Predictions of a model fitted to DFT for materials that may not exist (not calculations):

At the ML-r2SCAN+U level, a neutral v_O center in orthorhombic NaTh₂NbSnO₈ [Pmc2₁] (at the O-rich extreme) shows an E_f of 5.6 eV.
At the ML-DFT-r2SCAN level, Ba8CuAg2 [C2/m] shows a heat of formation of -0.1 eV/atom.